# Properties predicted by machine learning for possibly hypothetical materials (not simulated directly)

* Si1−xGex (x = 0.75)/Si1−xGex (x = 0.53125) heterojunction, (001) orientation, at the in-plane lattice constant of Si0.5Ge0.5: ML-HSE06 + spin-orbit coupling (remark: this method failed a lab check) CBM of Si0.46875Ge0.53125 relative to Si0.25Ge0.75 -0.13 eV
* 34.2B2O3·65.8HfO2 glass: ML-r2SCAN+rVV10 (remark: a learned potential made the glass) elastic modulus (E) 96 GPa